an ML model of a dielectric-dependent hybrid with spin–orbit coupling predicts that Ba0.5Ca0.5Zr0.75Ge0.25O3/NaTaxNb1−xO3 (x = 0.75), strained to SrTiO3 (001) (remark: this method failed a lab check) has a CBO (second layer relative to the first layer) of -1.7 eV.

an ML model of a dielectric-dependent hybrid with spin–orbit coupling gives NaxAg1−xTaO3 (x = 0.5)/LaScxLu1−xO3 (x = 0.25), strained to PbSnO3 (001) (remark: this method failed a lab check) a CBO (second layer relative to the first layer) of 2.9 eV.

an ML model of a dielectric-dependent hybrid with spin–orbit coupling predicts that BaxSr1−xTiO3 (x = 0.5)/NaNbO3, strained to LaAl0.75Sc0.25O3 (001) (remark: this method failed a lab check) has a CBO (second layer relative to the first layer) of -0.3 eV.

an ML model of a dielectric-dependent hybrid with spin–orbit coupling gives LaScO3/La0.5Bi0.5Al0.25Sc0.75O3, strained to SrTiO3 (001) (remark: this method failed a lab check) a CBO (second layer relative to the first layer) of -1.7 eV.

an ML model of a dielectric-dependent hybrid with spin–orbit coupling gives LaAlxSc1−xO3 (x = 0.75)/BaxSr1−xTiO3 (x = 0.5), strained to KTaO3 (001) (remark: this method failed a lab check) a CBO (second layer relative to the first layer) of -2.4 eV.

an ML model of a dielectric-dependent hybrid with spin–orbit coupling gives β-(AlxGa1−x)2O3 (x = 0.375)/β-AlxIn1−xGaO3 (x = 0.5), strained to β-Al0.75In0.25GaO3 (010) (remark: this method failed a lab check) a CBO (second layer relative to the first layer) of -0.9 eV.

an ML model of a dielectric-dependent hybrid with spin–orbit coupling predicts that β-Al0.75In0.25GaO3/β-Al1.5In0.25Ga0.25O3 on β-Ga2O3(001) (remark: this method failed a lab check) has a CBO (second layer relative to the first layer) of 0.4 eV.

an ML model of a dielectric-dependent hybrid with spin–orbit coupling gives La0.5Bi0.5Al0.75In0.25O3/SrHfO3, strained to BaTiO3 (001) (remark: this method failed a lab check) a CBO (second layer relative to the first layer) of 1.4 eV.